Approximate values from a learned model for possibly hypothetical materials (not calculations):

ML-DFT-r2SCAN gives BaZn2(BS3)2 in P-1 a bulk modulus of 36.4 GPa.